Estimates for ideal, clean interfaces

| Compound | Method | Remark | Interfacial work of separation [J m-2] |
|---|---|---|---|
| Ce(111)/baddeleyite-structured ZrO$_{2}$(001) interface | estimated r2SCAN+rVV10 | this method failed a lab check: a work of adhesion's change between two substrates | 2.1 |
| NaHF$_{2}$(11$\bar{2}$0) covered by c-BN(110) | estimated r2SCAN+rVV10 | - | 0.74 |
| YPd$_{3}$(100) covered by TiAl(001) | estimated r2SCAN+rVV10 | - | 5.39 |
| GdTaO$_{4}$(010) covered by CaO(100) | estimated r2SCAN+rVV10 | - | 0.74 |
| ScAlCO(01$\bar{1}$2) covered by TiSe(10$\bar{1}$0) | estimated r2SCAN+rVV10 | this method failed a lab check: work of separation | 0.45 |
| Fm-3m ThN(100) on Pnma Sr2Ge(001) | estimated r2SCAN+rVV10 | this method failed a lab check: work of separation | 0.85 |
| PbSe(111) covered by SnO(001) | estimated r2SCAN+rVV10 | - | 0.29 |
| SrGeTeO$_{6}$(0001) covered by Ca$_{3}$VN$_{3}$(010) | estimated r2SCAN+rVV10 | - | 1.48 |
| TiCoSb(110) covered by Li$_{2}$Se(110) | estimated r2SCAN+rVV10 | - | 1.45 |
| Y$_{2}$SiO$_{5}$(20$\bar{1}$) covered by TiSb$_{2}$(101) | estimated r2SCAN+rVV10 | this method failed a lab check: work of separation | 1.09 |
| Im-3m Na(100) on Fm-3m GdSb(100) | estimated r2SCAN+rVV10 | - | 0.9 |
| InGaAs$_{2}$(001) [zincblende (100)] covered by Os(10$\bar{1}$0) | estimated r2SCAN+rVV10 | this method failed a lab check: work of separation | 2.83 |
| RbBr(100) covered by Tb(0001) | estimated r2SCAN+rVV10 | this method failed a lab check: work of separation | 0.31 |
| Mo(110) covered by Ta$_{2}$N(10$\bar{1}$0) | estimated r2SCAN+rVV10 | - | 4.43 |
| R-3c Ti2O3(0001) on Fm-3m PbSe(100) | estimated r2SCAN+rVV10 | this method failed a lab check: work of separation | 1.29 |
| Bi$_{2}$Se$_{3}$(0001) covered by Ti(10$\bar{1}$0) | estimated r2SCAN+rVV10 | this method failed a lab check: work of separation | 3.24 |
| InI(001) covered by fcc Co(111) | estimated r2SCAN+rVV10 | this method failed a lab check: work of separation | 1.15 |
| NbRh$_{3}$(100) covered by Nb(110) | estimated r2SCAN+rVV10 | - | 5.55 |
| Pbcn Rh2S3(010) on Pbcn Rh2O3(001) | estimated r2SCAN+rVV10 | - | 1.67 |
| Ti(0001)/Y$_{2}$Si$_{2}$O$_{7}$(110) interface | estimated r2SCAN+rVV10 | this method failed a lab check: a work of adhesion's change between two substrates | 1.86 |
| Fe$_{3}$Al$_{2}$Si$_{4}$(010) covered by Ru(0001) | estimated r2SCAN+rVV10 | - | 4.27 |
| Imma NiFe2O4(100) [spinel (110)] on Pm-3m SrZrO3(110) | estimated r2SCAN+rVV10 | - | 3.13 |
| Im-3m Fe(111) on P6/mmm YGa2(11-20) | estimated r2SCAN+rVV10 | - | 3.55 |
| AgGaTe$_{2}$(110) covered by BaAg$_{5}$(11$\bar{2}$1) | estimated r2SCAN+rVV10 | this method failed a lab check: work of separation | 1.01 |
| Bi$_{2}$O$_{2}$Se(101) covered by NiCl$_{2}$(0001) | estimated r2SCAN+rVV10 | - | 0.29 |
| Au(111)/β-silicon nitride-structured Si$_{3}$N$_{4}$(10$\bar{1}$0) interface | estimated r2SCAN+rVV10 | this method failed its lab check | 1.37 |
| Im-3m Mo(100) on Fd-3m Bi2Ir2O7(100) | estimated r2SCAN+rVV10 | - | 3.94 |
| WSi$_{2}$(001) covered by TbTe(100) | estimated r2SCAN+rVV10 | - | 1.56 |
| Nb$_{3}$Al$_{2}$C(110) covered by YH$_{2}$(110) | estimated r2SCAN+rVV10 | - | 2.39 |
| P6/mmm YGa2(0001) on P6222 TaGe2(10-11) | estimated r2SCAN+rVV10 | - | 3.05 |
| PdCoO$_{2}$(01$\bar{1}$2) covered by Na(111) | estimated r2SCAN+rVV10 | - | 1.55 |
| orthorhombic CsPbBr$_{3}$(010) covered by Nb$_{2}$GaC(0001) | estimated r2SCAN+rVV10 | this method failed a lab check: work of separation | 1.75 |